Surrogate-model predictions

rhombohedral calcium hexafluoroplatinate (01-12)/hexagonal zinc oxide (11-20) stack | estimated r²SCAN+rVV10 | ideal work of separation: 0.96 J/m2
I4/m Hf5Te4(110) on Fm-3m K2Se(110) | estimated r²SCAN+rVV10 (remark: this method failed a lab check: work of separation) | ideal work of separation: 0.74 J/m2
cubic tantalum carbide (100)/tetragonal TaRu(101) stack | estimated r²SCAN+rVV10 | ideal work of separation: 3.6 J/m2
Zn(0001) on Cu2O(111) (cuprite structure) | estimated r²SCAN+rVV10 (remark: this method failed a lab check: a work of adhesion's change between two substrates) | ideal work of separation: 1.3 J/m2
film of cerium(111) on zirconia(210) (polar orthorhombic hafnia type) | estimated r²SCAN+rVV10 (remark: this method failed a lab check: a work of adhesion's change between two substrates) | ideal work of separation: 1.82 J/m2
orthorhombic barium zinc oxysulfide (010)/monoclinic hexaindium heptasulfide (001) stack | estimated r²SCAN+rVV10 | ideal work of separation: 0.54 J/m2
tetragonal NbRu(110)/tetragonal cesium azide (101) stack | estimated r²SCAN+rVV10 (remark: this method failed a lab check: work of separation) | ideal work of separation: 1.21 J/m2
R-3m Bi3Se4(0001) on P-3m1 MgI2(0001) | estimated r²SCAN+rVV10 (remark: this method failed a lab check: work of separation) | ideal work of separation: 0.25 J/m2
tetragonal Zr3GeO8(101)/orthorhombic calcium orthogermanate (010) stack | estimated r²SCAN+rVV10 | ideal work of separation: 2.17 J/m2
cubic MgAu(110)/trigonal SrZn2P2(0001) stack | estimated r²SCAN+rVV10 (remark: this method failed a lab check: work of separation) | ideal work of separation: 1.11 J/m2
tetragonal indium(110)/monoclinic hafnium oxide (10-1) stack | estimated r²SCAN+rVV10 (remark: this method failed a lab check: work of separation) | ideal work of separation: 0.73 J/m2
orthorhombic YGe3(021)/hexagonal chromium antimonide (0001) stack | estimated r²SCAN+rVV10 | ideal work of separation: 1.9 J/m2
orthorhombic zinc monoarsenide (010)/orthorhombic lead zirconate (011) stack | estimated r²SCAN+rVV10 | ideal work of separation: 0.92 J/m2
cubic lanthanum dihydride (111)/titanium disilicide (021) (Cmcm) stack | estimated r²SCAN+rVV10 | ideal work of separation: 2.13 J/m2
hexagonal tantalum disilicide (10-11)/orthorhombic dinickel silicide (001) stack | estimated r²SCAN+rVV10 | ideal work of separation: 3.65 J/m2
cubic potassium zinc fluoride (100)/cubic ruthenium diselenide (100) stack | estimated r²SCAN+rVV10 | ideal work of separation: 0.77 J/m2